Formula	Symmetry	Method	Remark	Predicted direct band gap [eV]
C26H28CoSe2O10	P-1	ML-HSE06	-	3.28
KCuSi$_{10}$O$_{21}$	P2/c	ML-r²SCAN	-	2.45
Cs$_{2}$H$_{2}$P$_{2}$O$_{7}$	P$\bar{1}$	ML-r²SCAN	-	5.99
La$_{2}$AlRhO$_{6}$	R3	ML-HSE06	-	3.45
rubidium tetraselenotungstate (Rb$_{2}$WSe$_{4}$)	Pnma	ML-HSE06	-	2.02
NaPbVF$_{6}$	P$\bar{3}$1c	ML-r2SCAN+U	-	1.89
Cs$_{5}$BS$_{4}$	Pmmn	ML-r²SCAN	-	2.73
Mn2Hf3O8	P-1	ML-r²SCAN	-	2.86
LiLuUF$_{8}$	I$\bar{4}$	ML-r2SCAN+U	-	1.86
Fr$_{5}$Sr$_{5}$Se$_{3}$S$_{2}$F$_{5}$	P4/nmm	ML-r²SCAN	-	2.62
SiB2CSe2	R3m	ML-r2SCAN+rVV10	-	2.42
ErAl2Zn12	C2/m	ML-r2SCAN+rVV10	4f levels left out	0.48
NaTaV$_{4}$CoO$_{14}$	P3	ML-r2SCAN+U	-	2.22
CaZnO2	P4/mmm	ML-HSE06	-	3.33
Pb2ZrO4	R-3m	ML-r2SCAN+U	-	2.71
RuW2S4	P-1	ML-HSE06	-	1.40